Surrogate-model predictions

V2AlC(0001)/Pt2Ge(10-11) by ML-estimated r2SCAN+rVV10 -> work of separation W_sep 4.77 J/m²